Estimated by a model fitted to DFT

film of zircon-type HfSiO₄(110) on tetragonal SrHCl(001) by estimated r2SCAN+rVV10 => work of separation 0.28 J/m^2